# Properties predicted by machine learning (not simulated directly)

According to ML-r2SCAN, Zr₂RuPt₃Si₄ (P4̄m2, tetragonal) has a modulus of rigidity (G) of 78 GPa.
According to ML-r2SCAN, non-crystalline titanium aluminum tantalum oxide (Ti₀.₆₁Al₀.₂₆Ta₀.₁₃O₁.₉₃₅) (remark: a learned potential made the glass) has a static relative permittivity ε_r of 21.6.
According to ML-r2SCAN with hybrid band edges, a-Nd₀.₇Dy₀.₃Bi₁.₈₅ on top of 4H-SiC (remark: a learned potential made the glass; this method failed a lab check; 4f levels left out) has an electron barrier from 4H-SiC into Nd₀.₇Dy₀.₃Bi₁.₈₅ of 0.02 eV.
According to ML-r2SCAN, ordered KLi₂Sb₀.₅As₀.₅ (Pmm2, orthorhombic) has an effective hole mass of 0.52 m_0.
At the ML-HSE06 level, LiCa4Al3N6 (Im-3m) shows an electronic part of the relative permittivity (ε_el) of 4.77.
At the ML-r2SCAN level, v(N)× in CeN₂S₂ (P4/mbm, tetragonal) (N-rich growth conditions) shows an energy of formation of 0.81 eV.
According to ML-HSE06, amorphous Si83Sr17 oxynitride with 22% N (remark: a learned potential made the glass) has an estimated E_g including tail states of 4.50 eV.
At the ML-r2SCAN+rVV10 level, non-crystalline BaTaON (39.2 at.% Ba, 6.9 at.% Ta, 48.5 at.% O and 5.4 at.% N) (remark: a learned potential made the glass) shows a Young's modulus of elasticity of 40.0 GPa.
At the ML-r2SCAN level, La2ThAlC (P4/mmm) shows a formation energy from the elements of -0.29 eV/atom.
At the ML-r2SCAN level, amorphous Hf66Ge21La13 oxide (remark: a learned potential made the glass) shows a static relative permittivity ε_r of 17.1.
According to ML-r2SCAN, LiGaO2 (I41/amd) has an electronic part of the relative permittivity (ε_el) of 3.66.
According to ML-HSE06, C₁₆H₁₆Cl₂O₂Sn (Cc, monoclinic) has an estimated band gap E_g of 4.40 eV.
According to ML-r2SCAN+rVV10 with HSE06 band edges, Se vacancy in KTm2Ag3Se2S3 (P4/mbm) (remark: further charges may be stable; 4f levels left out) has a (0/-) defect level above the top of the valence band of 1.70 eV.
According to ML-r2SCAN+rVV10, a Ga(010) coating on Sr-ended SrHfO₃(010) (orthorhombic perovskite structure) (remark: this method failed a lab check) has a W_sep of 0.97 J m⁻².
According to ML-HSE06 with spin–orbit coupling, the In₀.₁₈₇₅Ga₀.₈₁₂₅As–In₀.₂₅Al₀.₁₈₇₅Ga₀.₅₆₂₅As heterointerface (substrate: GaAs(001)) (remark: this method failed a lab check) has an electron barrier from In₀.₁₈₇₅Ga₀.₈₁₂₅As into In₀.₂₅Al₀.₁₈₇₅Ga₀.₅₆₂₅As of 0.16 eV.
At the ML-HSE06 with spin–orbit coupling level, the Al₀.₆₈₇₅Ga₀.₃₁₂₅P₀.₈₇₅Sb₀.₁₂₅–GaAs₀.₁₈₇₅P₀.₈₁₂₅ heterointerface (substrate: Al₀.₃₇₅Ga₀.₆₂₅P(110)) (remark: this method failed a lab check) shows a hole barrier from Al₀.₆₈₇₅Ga₀.₃₁₂₅P₀.₈₇₅Sb₀.₁₂₅ into GaAs₀.₁₈₇₅P₀.₈₁₂₅ of 0.00 eV.
According to ML-r2SCAN, BaLa₉Sn₂S₈ (P4/nmm, tetragonal) has a bulk elastic modulus of 69 GPa.
According to ML-r2SCAN, NaYW2O8 (P2/c) (remark: without LO-TO splitting) has a highest phonon wavenumber at q = 0 (without LO–TO splitting) of 945 cm-1.
According to ML-r2SCAN+rVV10 with HSE06 band edges, Pb(111)/Te(101̄0) (remark: this method failed a lab check) has a Φ_Bn of 0.22 eV.
At the ML-r2SCAN level, ordered Zr₀.₇₅Ti₀.₂₅VSb₂(101̄0) surface (P6₃mc, hexagonal) shows an E_ads(O) from r2SCAN of -2.28 eV.
At the ML-r2SCAN level, Fe₃Ir(202̄1) surface (P6₃/mmc, hexagonal) shows a surface energy per unit area of 2.34 J m⁻².
At the ML-r2SCAN level, Co₆Ga₂B (Fm3̄m, cubic) shows an estimated band gap E_g of 0.00 eV.
At the ML-r2SCAN+rVV10 on a learned potential's paths level, interstitial zinc (Znᵢ) diffusion in ZnGaSbS (R3m, rhombohedral) (ion charge: 2, path: the easiest) shows a migration barrier of 0.38 eV.
According to ML-r2SCAN+U, AlGaCuO₄ (P4/mmm, tetragonal) has a formation energy from the elements of -2.12 eV/atom.